Estimated by a model fitted to DFT

* 4H-SiC, pair made of hafnium incorporated on the carbon sublattice and sulfur incorporated on the carbon sublattice: estimated DFT-HSE06 association energy (> 0 is attractive) for Hf_C (q = 0) + S_C (q = +2) ⇌ (Hf_C-S_C) (q = +2) 0.27 eV
* polar orthorhombic HfO2 (space group Pca21), pair made of niobium incorporated on the hafnium sublattice and niobium incorporated on the hafnium sublattice: ML-estimated DFT-HSE06 association energy (> 0 is attractive) for Fermi level at the host's own trapped hole's level 0.06 eV